Estimated by a model fitted to DFT

1. Ti(0001)/YP(100) interface: surrogate r2SCAN+rVV10 work of separation 2.47 J/m²
2. film of Ti(0001) on Ta2Si(101) (CuAl2 structure): surrogate r2SCAN+rVV10 (remark: this method has passed no lab check, and failed one on pairs that react) work of separation 4.81 J/m²
3. Nb3Au(111)/Fe3Al(111) interface: surrogate r2SCAN+rVV10 work of separation 4.98 J/m²
4. LiPd(0001)/MgNb2O6(100) interface: surrogate r2SCAN+rVV10 (remark: this method failed a lab check: work of separation) work of separation 2.59 J/m²